All results below come from a machine-learned surrogate that estimates what the named method would give; none is a calculation or measurement. Some random noise has been added.

For the neutral complex binding energy of an interstitial Co atom adjacent to Si at a site normally held by S in zinc-blende ZnS, ML-HSE06 yields 4.1 eV.
Modelling a substitutional Sn atom placed at the amorphous Dy2O3-on-SiGe(001) interface (remark: an idealized interface; a learned potential made the glass) with ML-r2SCAN, one finds that the dopant segregation energy (best interface site relative to the semiconductor interior, negative if the interface is preferred) is 0.2 eV.
Modelling an extra Pt atom between lattice sites placed at the TiPt8 (relaxed from COD 1522696)-on-Si(110) interface (remark: an idealized interface) with ML-r2SCAN, one finds that the best-site segregation energy (interface minus semiconductor interior) is -2.6 eV.
The ML-HSE06 prediction for the pair binding energy (neutral charge states, negative if unbound) of the Ag-on-Si substitution adjacent to a single Fe atom replacing Si in SiGe is 0.81 eV.
The entry for one F atom in place of a host S atom next to one Na atom in an interstitial position in zinc-blende ZnS (remark: all defects neutral) records the ML-HSE06 pair binding energy as 1.23 eV.
The ML-r2SCAN+rVV10 prediction for the relaxed separation work (lower of the values for leaving the impurity on the film or on the substrate) of the Pd(001)/PtCoO2(11-20) (delafossite structure) interface after the addition of a sheet density of 2.3e14 H atoms per cm² (remark: this method has passed no lab check, and failed one on pairs that react) is about 2.4 J/m².
What does ML-HSE06 give for the neutral-pair binding energy (positive when the pair is more stable than its separate neutral parts) of the 1NN complex of Cr substituting for B with interstitial Na in cubic BN? 1.5 eV.
For reference, the ML-HSE06 pairing energy (isolated neutral defects minus neutral pair, positive if bound) for Hf0.5Zr0.5O2 in hafnia's polar orthorhombic form, with Hf and Zr in alternate (001) planes with a single O vacancy sitting right next to a single Na atom replacing Zr is about 7.27 eV.
The ML-r2SCAN result for the separation energy per unit area (after relaxation, impurity kept on the side that minimizes the energy) of the Bi(0001)/TiSi(210) (FeB structure) interface after the addition of an amount of O equivalent to 0.88 ML (remark: not checked against measurements) is about 0.2 J/m2.
What does ML-HSE06 give for the pair binding energy of Cu2O (Pn-3m) containing the H_i defect and a single Bi atom replacing O as nearest neighbours (remark: all defects neutral)? 1.55 eV.
Our ML-HSE06 estimate of the full dissociation energy (cost of separating the cluster into a vacancy and individual dopants, all neutral) for a dopant-vacancy complex of composition Mg2SeV in silicon is about 6.72 eV.
For the Zn_i defect and a single Pd atom replacing Cd side by side in zinc-blende CdTe, the ML-HSE06 pair binding energy (energy of the isolated neutral defects minus that of the neutral pair) is about 1.93 eV.
ML-HSE06 puts the binding energy (cost of moving the two defects far apart, all species neutral) for rutile GeO2 with O at an interstitial site sitting right next to the vanadium-on-Ge substitution at about 2.5 eV.
Modelling interstitial Pd placed at the PdSi-on-SiGe(110) interface (remark: an idealized interface) with ML-r2SCAN, one finds that the dopant segregation energy (positive if the dopant prefers the semiconductor interior to every interface site) is -1.8 eV.
As for a film of TiN(001) on bixbyite-type Y2O3(110) with 10.1 Cr atoms per square nanometre at the interface (remark: not checked against measurements), the work of adhesion (energy per area to part the interface into relaxed surfaces, leaving the impurity where the energy is lower) with ML-r2SCAN comes out at 1.87 J/m2.
As for the Cr(110)/rock salt-type TaC(110) stack with F at 2/3 monolayer coverage between the layers (remark: this method has passed no lab check, and failed one on pairs that react), the work of separation with ML-r2SCAN+rVV10 comes out at 1.5 J/m².
ML-HSE06 overall cluster binding energy (all species neutral, positive when more stable than the fully separated parts) for a complex of one vacancy and three Ga on adjoining lattice sites in germanium: 1.9 eV.
